* Ba2LuCuO4 (P4/mmm): ML-hybrid DFT (HSE06) electronic polarizability α_e 16.8 Å³ per formula unit
* NASICON-type RbZr2(PO4)3: ML-DFT (r2SCAN) electronic polarizability α_e 24.9 Å³ per formula unit
* HgSnS2 (P-4m2): ML-hybrid DFT (HSE06) electronic polarizability α_e 18.8 Å³ per formula unit
* SrGa2Se2S2 (Cccm): ML-r2SCAN and r2SCAN+rVV10 electronic polarizability α_e 25.2 Å³ per formula unit
* Ca5MnP4 (Cm): ML-r2SCAN and r2SCAN+rVV10 electronic polarizability α_e 38.8 Å³ per formula unit
* Ba2Sr6TaV3O12 (Amm2): ML-hybrid DFT (HSE06) electronic polarizability α_e 45.5 Å³ per formula unit
* BeCN2 (Pna21): ML-hybrid DFT (HSE06) electronic polarizability α_e 3.09 Å³ per formula unit
* Ga2NiMo2PbO12 (C2/c): ML-hybrid DFT (HSE06) electronic polarizability α_e 27.9 Å³ per formula unit
* Ra3Ti6V6Zn10O40 (P21): ML-DFT (r2SCAN) electronic polarizability α_e 71 Å³ per formula unit
* Ba3Sr5Nb3Ge8N21 (R3m): ML-hybrid DFT (HSE06) electronic polarizability α_e 63.0 Å³ per formula unit
* Al2TeSe (P-6m2): ML-r2SCAN and r2SCAN+rVV10 electronic polarizability α_e 16.1 Å³ per formula unit
* Sr2P2Se6 (R-3): ML-hybrid DFT (HSE06) electronic polarizability α_e 29.4 Å³ per formula unit